Machine-learning estimates, not calculations

We ran ML-r²SCAN+rVV10 on Mg(0001) on MoN(10−10) (δ-MoN structure) (remark: this method has passed no lab check, and failed one on pairs that react) and found that its work of separation is 1.98 J/m^2.
We ran ML-r²SCAN+rVV10 on a P6/mmm BaAg5(11-21)/P4_2/mnm MoO2(100) stack and found that its work of separation is 1.28 J/m^2.
When a Fm-3m Rh(111)/P-4m2 InGaAs2(100) [zincblende (110)] stack is calculated with ML-r²SCAN+rVV10 (remark: this method failed a lab check: work of separation), the work of separation is 2.86 J/m^2.
When a P-42_1c Pd4Se(100)/Pm-3m LaPb3(100) stack is calculated with ML-r²SCAN+rVV10, the work of separation is 2.94 J/m^2.
We ran ML-r²SCAN+rVV10 on P-3m1 SnSe2(0001) on Fm-3m Xe(111) and found that its work of separation is 0.15 J/m^2.
When a P6_3/mmc WB2(0001)/P4_2/mnm RuO2(101) stack is calculated with ML-r²SCAN+rVV10, the work of separation is 4.97 J/m^2.
We ran ML-r²SCAN+rVV10 on Fm-3m Pt(110) on Pm-3n Mo3Ge(100) and found that its work of separation is 5.52 J/m^2.
When a Fm-3m TaC(100)/I4/mmm WSi2(110) stack is calculated with ML-r²SCAN+rVV10, the work of separation is 2.7 J/m^2.